These calculated values have been blurred a little, so none is exact.

Within approximate r2SCAN, the segregation energy relative to bulk silicon for Sn substituting for Ge or Si at the Si<sub>0.75</sub>Ge<sub>0.25</sub>/Si(001) heterointerface (0.42×10¹⁴ per cm²) (remark: the alloy is an ordered stand-in) comes to -0.02 eV.
The approximate HSE06 with spin–orbit coupling number for the electron Schottky barrier shift Δφ<sub>Bn</sub> of an amorphous Ti<sub>0.50</sub>Si<sub>0.50</sub> contact on Si (wide sample 6) with Sb in place of the Si atom at site 22 in the film (adjacent to 5 Ti and 2 Si) is about -0.04 eV.
[approximate HSE06] The E<sub>bind</sub> (neutral pair from neutral constituents, isolated defects minus complex) for Si on Zr's site next to a vacancy of O in monoclinic ZrO2 (P21/c) is 0.89 eV.
The approximate HSE06 number for the E<sub>bind</sub> (neutral pair from neutral constituents, isolated defects minus complex) of N<sub>Si</sub>–Se<sub>Si</sub> in elemental silicon is 2.5 eV.
Our approximate r2SCAN+rVV10 with HSE06 band edges estimate of the ΔE<sub>v</sub> (SiS<sub>2</sub> relative to AlInP<sub>2</sub>) for tetragonal AlInP<sub>2</sub>(001) [zincblende (100)] with an orthorhombic SiS<sub>2</sub>(010) overlayer is -2.0 eV.
